Compound  Symmetry  System  Theory  Result
orthorhombic molybdenum ruthenium phosphide (MoRu3P2)  Pmc21  (010)-oriented surface  ML-r²SCAN  adsorption energy of O by r2SCAN -0.65 eV
tetragonal calcium platinum silicide (CaPt3Si)  P4mm  (001)-oriented surface  ML-RPBE  adsorption energy of H by RPBE -0.37 eV
tetragonal ScTaRh intermetallic  P4/nmm  (102)-oriented surface  ML-RPBE  adsorption energy of O by RPBE -2.96 eV
tetragonal strontium gold phosphide (Sr8AuP5)  I-4  (100)-oriented surface  ML-r²SCAN  adsorption energy of O by r2SCAN -1.04 eV